Machine-learning estimates, not calculations

Pm-3m ThRh3(100) on F-43m Li2AgSb(100) / surrogate r2SCAN+rVV10 (remark: this method failed a lab check: work of separation) / work of separation 2.97 J/m²
P6/mmm YGa2(10-11) on P4/mmm CoPt(001) / surrogate r2SCAN+rVV10 / work of separation 3.68 J/m²
hexagonal YCu$_{5}$(10$\bar{1}$0) grown on rhombohedral CrBr$_{3}$(0001) / surrogate r2SCAN+rVV10 (remark: this method failed a lab check: work of separation) / work of separation 0.49 J/m²
R-3m HgIn(10-14) on I4/mmm NbPd3(112) / surrogate r2SCAN+rVV10 / work of separation 2.42 J/m²
FeB-type TiB(001) grown on trigonal CaMg$_{2}$As$_{2}$(0001) / surrogate r2SCAN+rVV10 (remark: this method failed a lab check: work of separation) / work of separation 1.79 J/m²
cubic Ca$_{3}$SnO(110) grown on tetragonal HgCdTe$_{2}$(100) [zincblende (110)] / surrogate r2SCAN+rVV10 / work of separation 1.51 J/m²
cubic Ge(110) grown on hexagonal TlInS$_{2}$(10$\bar{1}$2) / surrogate r2SCAN+rVV10 / work of separation 1.03 J/m²
MgCu2-type ScNi$_{2}$(111) grown on orthorhombic Sb$_{2}$Se$_{3}$(100) / surrogate r2SCAN+rVV10 (remark: this method failed a lab check: work of separation) / work of separation 2.79 J/m²
tetragonal ZrH$_{2}$(112) grown on tetragonal TaRu(101) / surrogate r2SCAN+rVV10 / work of separation 2.84 J/m²
Fm-3m Rh2P(110) on P42/nmc Nb4O5(100) / surrogate r2SCAN+rVV10 / work of separation 3.37 J/m²
Ca(001)–YAlO$_{3}$(010) (orthorhombic perovskite type) interface / surrogate r2SCAN+rVV10 (remark: this method failed a lab check: a work of adhesion's change between two substrates) / work of separation 2.68 J/m²
P3221 SiO2(01-11) on Cmcm CaSO4(001) / surrogate r2SCAN+rVV10 / work of separation 1.27 J/m²
CuAu(101) on Ta-ended TaN(10−11) (tungsten carbide structure) / surrogate r2SCAN+rVV10 (remark: this method has passed no lab check, and failed one on pairs that react) / work of separation 3.51 J/m²
orthorhombic CaSnO$_{3}$(001) grown on cubic ZnAl$_{2}$O$_{4}$(110) / surrogate r2SCAN+rVV10 / work of separation 2.95 J/m²
Au(111) on BaWO4(101) (scheelite structure) / surrogate r2SCAN+rVV10 (remark: this method failed a lab check: a work of adhesion's change between two substrates) / work of separation 0.45 J/m²
P21212 Pd7Se4(010) on Pnma FeB(001) / surrogate r2SCAN+rVV10 / work of separation 2.75 J/m²
hexagonal TiB$_{2}$(10$\bar{1}$2) grown on monoclinic LuNbO$_{4}$(110) / surrogate r2SCAN+rVV10 (remark: this method failed a lab check: work of separation) / work of separation 2.53 J/m²
Cc Cu2SiSe3(010) on Pa-3 SrN2O6(110) / surrogate r2SCAN+rVV10 / work of separation 0.24 J/m²
Rh(111)–CaMoO$_{4}$(001) (scheelite type) interface / surrogate r2SCAN+rVV10 (remark: this method failed a lab check: a work of adhesion's change between two substrates) / work of separation 1 J/m²
NaCl-type InTe(111) grown on orthorhombic ScAlN$_{2}$(100) [wurtzite (11-20)] / surrogate r2SCAN+rVV10 (remark: this method failed a lab check: work of separation) / work of separation 0.9 J/m²
rhombohedral Bi(0001) grown on chalcopyrite CaGeN$_{2}$(001) / surrogate r2SCAN+rVV10 (remark: this method failed a lab check: work of separation) / work of separation 0.63 J/m²
tetragonal MnAl(201) grown on tetragonal MnIr(110) / surrogate r2SCAN+rVV10 / work of separation 3.97 J/m²
P4132 Mo3Al2C(100) on Pn-3m Ag2O(100) / surrogate r2SCAN+rVV10 (remark: this method failed a lab check: work of separation) / work of separation 4.2 J/m²
Pnma SrCaGe(100) on P213 RuSi(100) / surrogate r2SCAN+rVV10 / work of separation 1.8 J/m²